cubic La2O3(110) covered by cubic YB6(110); ML-r2SCAN+rVV10 with HSE06 band edges (remark: this method failed a lab check); barrier height ΦBn: 1.30 eV
orthorhombic MgB7(010) covered by orthorhombic Zr3AlN(021), fit 4; ML-r2SCAN+rVV10 with HSE06 band edges (remark: this method failed a lab check); barrier height ΦBn: 0.83 eV
cubic PrN(100) covered by tetragonal Pd4Se(100); ML-r2SCAN+rVV10 with HSE06 band edges (remark: this method failed a lab check; 4f levels left out); barrier height ΦBn: -0.09 eV
hexagonal CuAlO2(10-10) covered by hcp Er(10-11); ML-r2SCAN+rVV10 with HSE06 band edges (remark: this method failed a lab check; 4f levels left out); barrier height ΦBn: 1.19 eV
monoclinic Nb2O5(100) covered by monoclinic NbAs2(20-1); ML-r2SCAN+rVV10 with HSE06 band edges (remark: this method failed a lab check); barrier height ΦBn: 0.39 eV
orthorhombic InGaN2(010) [wurtzite (10-10)] covered by trigonal HfTe2(0001); ML-r2SCAN+rVV10 with HSE06 band edges (remark: this method failed a lab check); barrier height ΦBn: 0.74 eV
P-6m2 WN(10-10) on Fm-3m HgF2(110), fit 3; ML-r2SCAN+rVV10 with HSE06 band edges (remark: this method failed a lab check); barrier height ΦBn: -0.23 eV
cubic Na2Se(110) covered by fcc Al(110), fit 3; ML-r2SCAN+rVV10 with HSE06 band edges (remark: this method failed a lab check); barrier height ΦBn: 0.43 eV
monoclinic Bi2Se3O10(110) covered by cubic LaCd(100); ML-r2SCAN+rVV10 with HSE06 band edges (remark: this method failed a lab check); barrier height ΦBn: 0.96 eV
orthorhombic GeS(100) covered by monoclinic Ta2Se3(10-1); ML-r2SCAN+rVV10 with HSE06 band edges (remark: this method failed a lab check); barrier height ΦBn: 1.11 eV
trigonal Rb2PtC2(11-20) covered by CsCl-type PrHg(111), fit 2; ML-r2SCAN+rVV10 with HSE06 band edges (remark: this method failed a lab check; 4f levels left out); barrier height ΦBn: 0.29 eV
Fm-3m Cu(111) on P42/mbc SeO2(100); ML-r2SCAN+rVV10 with HSE06 band edges (remark: this method failed a lab check); barrier height ΦBn: 1.31 eV